Estimated by a model fitted to DFT

[surrogate r2SCAN+rVV10] hexagonal InGaO3(0001)/tetragonal AgInS2(101) junction: work of separation = 0.85 J/m²
[surrogate r2SCAN+rVV10] P63/mmc Ru2B3(10-12) on P42/mnm MgH2(100) (remark: this method failed a lab check: work of separation): work of separation = 2.57 J/m²
[surrogate r2SCAN+rVV10] C2/m BiS2(110) on Fm-3m MgO(100): work of separation = 0.39 J/m²
[surrogate r2SCAN+rVV10] cubic MgSe(100)/trigonal BaMg2As2(0001) junction: work of separation = 0.71 J/m²